Ge9H10Ru4O2S in Pbca
functional: ML-r2SCAN+rVV10
hole effective mass: 1.6 mₑ

SnZnNa2S4 in P-62c, neutral V_S, sulfur chemical potential at its upper limit
functional: ML-DFT (r2SCAN)
formation enthalpy: 1.5 eV

Ba2SrBi3B3O12 in P1
functional: ML-DFT (r2SCAN)
shear modulus G: 27 GPa

amorphous B48Si26Ba14Sn12 oxide
functional: ML-r2SCAN+rVV10
remark: a learned potential made the glass
formation energy per atom (E_form): -2.7 eV atom⁻¹

C18H13I2PdO3 in P-1
functional: ML-r2SCAN+rVV10
hole effective mass: 8 mₑ

Cu6AsP2 in P-3m1
functional: ML-r2SCAN+rVV10
ΔH_f: 0.0 eV atom⁻¹

Zn3H22C37N2O16 in P21/c
functional: ML-DFT (r2SCAN)
ε_elec from r2SCAN: 3.0

amorphous La44Hf37Zr19 oxide
functional: ML-DFT (r2SCAN)
remark: a learned potential made the glass
zero-frequency dielectric constant: 23

Tl3CrO4 in Fmm2
functional: ML-r2SCAN+U
estimated bandgap: 1.5 eV

Nb0.8Hf0.2O2.4 on GaAs
functional: ML-r2SCAN with hybrid band edges
remark: a learned potential made the glass; this method failed a lab check
conduction-band offset ΔE_c (insulator minus the semiconductor): 0.7 eV

amorphous Ba69Ni31 oxynitride with 22% N
functional: ML-r2SCAN+rVV10
remark: a learned potential made the glass
mass density (ρ): 5.5 g cm⁻³

Al3Zn8Ca3 in Immm
functional: ML-DFT (r2SCAN)
bulk modulus: 63 GPa

K2HAsS4·6H2O in Cc
functional: ML-DFT (r2SCAN)
remark: without LO-TO splitting
ω_max(Γ): 3723 cm-1

NaCN2H in Pbcm, (101)-oriented surface, from the bulk band edges
functional: ML-hybrid DFT (HSE06)
E_vac − E_VBM: 6.1 eV

Ni2Ge2In in Imma
functional: ML-DFT (r2SCAN)
intraband plasma frequency: 4.9 eV

RhPO4 in P3121, Cl_O
functional: ML-hybrid DFT (HSE06)
remark: further charges may be stable
charge-state transition level (+/0) referenced to the VBM: 2.1 eV